Values estimated by a neural network for known or invented materials (not calculations)

Crystal, Symmetry, Theory, Estimated band gap [eV]
Ag2GeTe2Se, Cmc2_1, ML-r2SCAN+rVV10, 0.16
Ir2SiO7, C2/c, ML-r²SCAN, 0.00
PuNiGa, Pnma, ML-r²SCAN, 0.00
TiTaNb2, Fm-3m, ML-r²SCAN, 0.00
Fe3In2Ir3, P4/mmm, ML-r²SCAN, 0.00
BaGe4Se5, C2/m, ML-r²SCAN, 0.68
Y2In2Ni2Ge7, P4/nmm, ML-r²SCAN, 0.00
Al3IrNb2, P-3m1, ML-r²SCAN, 0.00